The numbers that follow are not calculations or measurements: all are machine-learned estimates of what the specified method would give. Some random noise has been added.

The surrogate r2SCAN segregation energy (energy change on moving the dopant from inside the semiconductor to its most stable interface site) for interstitial Zr sitting between the BeAu (relaxed from COD 1510595) film and the Si(001) surface (remark: an idealized interface) is about -2.7 eV.
Applied to an overlayer of V(110) on NiSi2(110) (fluorite structure) with 7.3e14 O atoms per square centimetre at the buried interface (remark: not checked against measurements), surrogate r2SCAN gives the relaxed work of separation (cost per unit area of detaching the film, with the impurity on the more favourable face) as about 1.2 J/m2.
Note on substitutional Ta as a nearest neighbour of a single Au atom replacing Si in silicon: pair binding strength (energy by which the neutral pair lies below its separate neutral constituents) with surrogate HSE06 is 1.35 eV.
For Se on a host lattice site at the interface that Ge(110) forms with Ir2Si (remark: an idealized interface), the segregation energy (best interface site versus semiconductor bulk, negative values favour pile-up) expected from surrogate r2SCAN is -2.2 eV.
In the case of S at an interstitial site and a single Co interstitial side by side in silicon (remark: all defects neutral), the defect-defect binding energy from surrogate HSE06 is about 1.6 eV.
The entry for the Ag interstitial at the interface of Lu3Si5 on Si(111) (remark: an idealized interface) records the surrogate r2SCAN energy of segregation (dopant at the optimal interface site minus dopant in the semiconductor) as -1.6 eV.
For reference, the surrogate r2SCAN+rVV10 work of separation (relaxed separated slabs minus the joined interface, per unit area, with the impurity on its preferred side) for BaO(001) (rock salt structure) covered first with Mn at a dose of 1.3e15 cm^-2 and then with Sn(100) (remark: this method failed a lab check: a work of adhesion's change between two substrates) is 1.61 J/m2.
This section concerns one Sr atom in place of a host Ge atom in the first coordination shell of the Fe_Ge substitutional defect in SiGe, ordered as zinc blende (the real alloy is random) (remark: all defects neutral), whose pair binding energy in surrogate HSE06 is 1.20 eV.
The work of separation after relaxation obtained with surrogate r2SCAN for the RuAl(110)/ζ-Fe2N-type W2C(111) stack with Cr at an areal density of 10.2 nm^-2 between the layers (remark: not checked against measurements) is 4.3 J/m2.
Turning to the nearest-neighbour pair of the Be_Hf substitutional defect and the N interstitial in HfZrO4 (Pc), the surrogate HSE06 binding energy (drop in energy from two distant neutral defects to one neutral pair) amounts to about 3.1 eV.
Using surrogate HSE06, we find that the complex binding energy (sum of the two neutral formation energies minus that of the neutral pair) for Si3N4 with an interstitial Nb atom sitting right next to a single P atom replacing Si is 1.6 eV.
With surrogate HSE06, the complex binding energy (sum of the two neutral formation energies minus that of the neutral pair) for germanium containing the La-on-Ge substitution and interstitial Ta as nearest neighbours is 2.19 eV.
For reference, the surrogate r2SCAN interface segregation energy (referenced to the dopant inside the semiconductor, negative if the best interface site attracts it) for the Au_i defect placed at the Pd-on-Si(111) interface (remark: an idealized interface) is about -1.7 eV.
Surrogate HSE06 defect binding energy (pair and separate parts all uncharged, positive means bound) for AlN containing an interstitial Al atom and Nb at a site normally held by Al as nearest neighbours: -0.4 eV.
Density functional theory with surrogate r2SCAN puts the film-substrate work of separation (including relaxation, with the impurity remaining on the surface where it is more stable) for Ag(001)/corundum-type In2O3(0001) with Si at 2.5 atoms per nm² between film and substrate (remark: not checked against measurements) at 1.1 J/m².
In the surrogate r2SCAN description of the Na_i defect at the interface that Si(001) forms with Lu (hcp) (remark: an idealized interface), the interfacial segregation energy is -1.4 eV.
Method: surrogate r2SCAN; property: bulk-to-interface segregation energy; structure: an interstitial Mn atom at the CoSi2/Si(110) interface (remark: an idealized interface); value: -2.84 eV.
The predicted interface segregation energy (lowest-energy interface site minus semiconductor bulk site) for Sn occupying one Si site at the plane of contact between VSi2 and Si(110) (remark: an idealized interface), using surrogate r2SCAN, is about -0.7 eV.
